Within ML-r2SCAN+rVV10, amorphous Hf46Al25Si20Ti9 oxide (remark: a learned potential made the glass) is found to have a mean coordination of the cations of 5.33. Within ML-r2SCAN+rVV10, melt-quenched amorphous Al-Ba-Nb-La-O-N (cation ratio Al:Ba:Nb:La = 56:20:14:10, N/(N+O) = 0.45) (remark: a learned potential made the glass) is found to have a mean coordination of the cations of 5.00. melt-quenched amorphous Si-Bi-Ca-O-N (cation ratio Si:Bi:Ca = 66:19:15, N/(N+O) = 0.83) was studied in ML-r2SCAN+rVV10 (remark: a learned potential made the glass), where its mean coordination of the cations equals 4.54. Within ML-r2SCAN+rVV10, melt-quenched amorphous ZnAlInNbO$_{x}$ (Zn:Al:In:Nb = 53:24:16:7) (remark: a learned potential made the glass) is found to have a mean coordination of the cations of 4.58. Within ML-r2SCAN+rVV10, melt-quenched amorphous Si-Mg-Y-B-O-N (cation ratio Si:Mg:Y:B = 57:24:14:5, N/(N+O) = 0.49) (remark: a learned potential made the glass) is found to have a mean coordination of the cations of 4.43. Within ML-r2SCAN+rVV10, amorphous Ga45Hf38Se17 oxide (remark: a learned potential made the glass) is found to have a mean coordination of the cations of 5.19. Within ML-r2SCAN+rVV10, amorphous Si64B28Mg8 oxynitride with 25% N (remark: a learned potential made the glass) is found to have a mean coordination of the cations of 3.72. melt-quenched amorphous Si-Te-Hf-O-N (cation ratio Si:Te:Hf = 46:31:23, N/(N+O) = 0.21) was studied in ML-r2SCAN+rVV10 (remark: a learned potential made the glass), where its mean coordination of the cations equals 4.52. Within ML-r2SCAN+rVV10, melt-quenched amorphous silicon magnesium germanium oxide (Mg/(Si+Mg+Ge) = 0.07, Ge/(Si+Mg+Ge) = 0.06) (remark: a learned potential made the glass) is found to have a mean coordination of the cations of 4.01. melt-quenched amorphous AlHfO$_{x}$ (Al:Hf = 63:37) was studied in ML-r2SCAN+rVV10 (remark: a learned potential made the glass), where its mean coordination of the cations equals 5.29. Within ML-r2SCAN+rVV10, amorphous Si67Co33 oxide (remark: a learned potential made the glass) is found to have a mean coordination of the cations of 4.07. Within ML-r2SCAN+rVV10, amorphous Si90Mo10 oxynitride with 25% N (remark: a learned potential made the glass) is found to have a mean coordination of the cations of 4.12. melt-quenched amorphous BSiZrO$_{x}$ (B:Si:Zr = 54:43:3) was studied in ML-r2SCAN+rVV10 (remark: a learned potential made the glass), where its mean coordination of the cations equals 3.48. melt-quenched amorphous ZnSiGaInO$_{x}$ (Zn:Si:Ga:In = 54:29:11:6) was studied in ML-r2SCAN+rVV10 (remark: a learned potential made the glass), where its mean coordination of the cations equals 4.26. Within ML-r2SCAN+rVV10, melt-quenched amorphous silicon germanium aluminum oxide (Ge/(Si+Ge+Al) = 0.11, Al/(Si+Ge+Al) = 0.07) (remark: a learned potential made the glass) is found to have a mean coordination of the cations of 3.99. melt-quenched amorphous Si-Hf-Ti-O-N (cation ratio Si:Hf:Ti = 37:36:27, N/(N+O) = 0.11) was studied in ML-r2SCAN+rVV10 (remark: a learned potential made the glass), where its mean coordination of the cations equals 5.09.